B2S3 in P21/c / ML-r²SCAN+rVV10 / maximum phonon gap width Δω_max: 214 1/cm
Sc3Au2Zn9 in Immm / ML-r²SCAN / lowest principal unscreened plasma frequency: 3.42 eV
NaB6C6N12H30I in R-3 / ML-r²SCAN+rVV10 / ab-plane effective electron mass: 1.33 m_e
NbMoCd14 in P4/mmm / ML-r²SCAN / spin polarisation of the current: -2 %